Crystal  Space group  Case  Theory  Remark  Result
rhombohedral sodium indium technetium oxide Na$_3$In$_3$TcO$_8$  R$\bar{3}$m  point defect V$_\text{In}^{0}$, under indium-rich conditions  ML-DFT (r2SCAN)  -  formation energy E$_f$ 4.95 eV
monoclinic Sr$_{16}$Ti$_6$IrTaO$_{32}$  P2/m  -  ML-hybrid DFT (HSE06)  -  predicted band-gap energy 2.20 eV
rhombohedral aluminum molybdenum oxide Al$_3$MoO$_6$  R32  -  ML-r²SCAN+U  -  bulk modulus B$_0$ 237 GPa
orthorhombic strontium calcium holmium germanide Sr$_3$CaHo$_8$Ge$_8$  C222  -  ML-DFT (r2SCAN)  4f levels left out  predicted band-gap energy 0.00 eV
triclinic Na$_3$MgSn$_4$SbS$_9$  P$\bar{1}$  -  ML-r²SCAN+rVV10  -  hole effective mass 0.46 m0
tetragonal Mg$_2$GeSn  P4/mmm  -  ML-DFT (r2SCAN)  -  formation energy -0.06 eV/atom
a-Te$_{0.52}$Ge$_{0.26}$Se$_{0.22}$  -  -  ML-r²SCAN+rVV10  a learned potential made the glass  elastic modulus (E) 18.5 GPa
trigonal hafnium manganese antimonide Hf$_5$MnSb$_3$  P3m1  -  ML-DFT (r2SCAN)  -  predicted band-gap energy 0.00 eV
a-Zr$_{0.9}$Sr$_{0.1}$O$_{1.9}$ deposited on 3C-SiC  -  -  ML-r²SCAN with hybrid band edges  a learned potential made the glass; this method failed a lab check  conduction band discontinuity (Zr$_{0.9}$Sr$_{0.1}$O$_{1.9}$ relative to 3C-SiC) 2.18 eV
tetragonal niobium rhenium tin oxide Nb$_2$Re$_2$SnO$_{13}$  I4$_1$/a  -  ML-DFT (r2SCAN)  -  optical dielectric constant 4.67
amorphous germanium oxynitride (GeO$_{1.15}$N$_{0.567}$)  -  -  ML-DFT (r2SCAN)  a learned potential made the glass  DC dielectric constant 8.5
monoclinic Zn$_2$BePo$_3$  Cc  (010) face  ML-DFT (r2SCAN)  -  IP 4.92 eV
monoclinic potassium thallium yttrium chloride K$_2$TlYCl$_6$  P2$_1$/c  -  ML-r²SCAN+rVV10  -  hole effective mass 1.98 m0
Sn7TiO16  P-1  (010) surface, from the bulk band edges  ML-hybrid DFT (HSE06)  -  IP 8.90 eV
rhombohedral AlO(OH)  R3m  (11$\bar{2}$0) face  ML-r²SCAN+rVV10  -  γ$_{surf}$ 1.65 J/m2
junction between β-Al$_{0.25}$In$_{0.5}$Ga$_{1.25}$O$_3$ and β-Ga$_{0.75}$Al$_{1.25}$O$_3$ on a ($\bar{2}$01) β-Al$_{0.75}$Ga$_{1.25}$O$_3$ substrate  -  -  an ML model of a dielectric-dependent hybrid with spin–orbit coupling  this method failed a lab check  conduction band step from β-Al$_{0.25}$In$_{0.5}$Ga$_{1.25}$O$_3$ to β-Al$_{1.25}$Ga$_{0.75}$O$_3$ 1.21 eV